Properties predicted by machine learning for known or invented materials (not first-principles results)

LiGaO2(100) with a Pt(001) overlayer by ML-r2SCAN+rVV10 with HSE06 band edges -> n-type Schottky barrier 2.23 eV
Co(0001) on CaWO4(112) (scheelite structure) by ML-r2SCAN+rVV10 with HSE06 band edges -> n-type Schottky barrier 1.38 eV
Sr2TiO4(001) with an Ag(111) overlayer by ML-r2SCAN+rVV10 with HSE06 band edges -> n-type Schottky barrier 1.42 eV
CuZn(110) on SiO2(110) (rutile structure) by ML-r2SCAN+rVV10 with HSE06 band edges -> n-type Schottky barrier 3.31 eV
MgWO4(010) with a Pt3Sn(111) overlayer by ML-r2SCAN+rVV10 with HSE06 band edges -> n-type Schottky barrier 1.31 eV
4H-type SiC(11−20) with a TiAl(101) overlayer by ML-r2SCAN+rVV10 with HSE06 band edges -> n-type Schottky barrier 1.31 eV
SrF2(111) with a K(110) overlayer by ML-r2SCAN+rVV10 with HSE06 band edges -> n-type Schottky barrier 1.33 eV
K-terminated KMgF3(001) with a TiN(001) overlayer by ML-r2SCAN+rVV10 with HSE06 band edges -> n-type Schottky barrier 3.04 eV
KCl(001) with a Ta(110) overlayer by ML-r2SCAN+rVV10 with HSE06 band edges -> n-type Schottky barrier 1.86 eV
KCl(110) with a Cr(110) overlayer by ML-r2SCAN+rVV10 with HSE06 band edges -> n-type Schottky barrier 1.65 eV
Mg-terminated KMgF3(001) with a Cr(110) overlayer by ML-r2SCAN+rVV10 with HSE06 band edges -> n-type Schottky barrier 3.87 eV
Au(001) on YVO4(110) (zircon structure) by ML-r2SCAN+rVV10 with HSE06 band edges -> n-type Schottky barrier 0.61 eV
baddeleyite-type ZrO2(001) with an Y(0001) overlayer by ML-r2SCAN+rVV10 with HSE06 band edges -> n-type Schottky barrier 0.74 eV
Co(0001) on ScPO4(100) (zircon structure) by ML-r2SCAN+rVV10 with HSE06 band edges -> n-type Schottky barrier 2.21 eV
YAlO3(001) with an Ag(001) overlayer by ML-r2SCAN+rVV10 with HSE06 band edges -> n-type Schottky barrier 3.55 eV
CaTiO3(100) with a Mo(110) overlayer by ML-r2SCAN+rVV10 with HSE06 band edges -> n-type Schottky barrier 0.05 eV